{"compound": "InN(112̄0)/ZnO(101̄0) heterojunction", "method": "ML-r2SCAN+rVV10 with HSE06 band edges", "hole barrier from InN into ZnO [eV]": 0.95}
{"compound": "monoclinic cesium tin trichloride", "space_group": "P2₁/c, No. 14", "system": "cesium vacancy (V_Cs) diffusion, ion charge: 1, path: the easiest", "method": "ML-r2SCAN+rVV10 on a learned potential's paths", "Em [eV]": 0.46}
{"compound": "orthorhombic C₁₉H₂₀O", "space_group": "Cmc2₁, No. 36", "system": "hydrogen-site vacancy (VH)", "method": "ML-r2SCAN+rVV10 with HSE06 band edges", "remark": "further charges may be stable", "(-1/0) level relative to the valence band maximum [eV]": 3.68}
{"compound": "bilayer Ac2SiI2", "method": "ML-r2SCAN+rVV10", "remark": "this method failed a lab check", "work of adhesion (Wad) [J/m2]": 0.196}